Ge<sub>6</sub>H<sub>15</sub>BrN<sub>3</sub>NaO<sub>3</sub> [P31c]
functional: ML-r2SCAN+rVV10
phonon free energy F<sub>ph</sub>(1000 K): -61 meV atom⁻¹

PbHo2O4 [I4/mmm]
functional: ML-DFT (r2SCAN)
phonon free energy F<sub>ph</sub>(1000 K): -312 meV atom⁻¹

PrP<sub>3</sub>O<sub>9</sub> [Cc]
functional: ML-DFT (r2SCAN)
phonon free energy F<sub>ph</sub>(1000 K): -157 meV atom⁻¹

Sr<sub>2</sub>Cu<sub>3</sub>Ni<sub>3</sub>O<sub>12</sub> [P-1]
functional: ML-DFT (r2SCAN)
phonon free energy F<sub>ph</sub>(1000 K): -213 meV atom⁻¹

TlMn<sub>2</sub>InTe<sub>4</sub> [Ima2]
functional: ML-DFT (r2SCAN)
phonon free energy F<sub>ph</sub>(1000 K): -566 meV atom⁻¹

CdV2O2F8 [P-1]
functional: ML-r2SCAN+rVV10
phonon free energy F<sub>ph</sub>(1000 K): -265 meV atom⁻¹

Ca<sub>2</sub>Ta<sub>3</sub>Ge<sub>3</sub>Cl<sub>12</sub>F<sub>18</sub> [P-1]
functional: ML-r2SCAN+rVV10
phonon free energy F<sub>ph</sub>(1000 K): -338 meV atom⁻¹

FeCoNi<sub>2</sub>F<sub>10</sub> [P-1]
functional: ML-r2SCAN+U
phonon free energy F<sub>ph</sub>(1000 K): -257 meV atom⁻¹

YbOI [P4/nmm]
functional: ML-r2SCAN+rVV10
phonon free energy F<sub>ph</sub>(1000 K): -395 meV atom⁻¹

MgZrN<sub>2</sub> [Pnma]
functional: ML-DFT (r2SCAN)
phonon free energy F<sub>ph</sub>(1000 K): -179 meV atom⁻¹

BeZnSe2 [Pna21]
functional: ML-r2SCAN+rVV10
phonon free energy F<sub>ph</sub>(1000 K): -330 meV atom⁻¹

Zn<sub>8</sub>O<sub>7</sub>S [F-43m]
functional: ML-DFT (r2SCAN)
phonon free energy F<sub>ph</sub>(1000 K): -262 meV atom⁻¹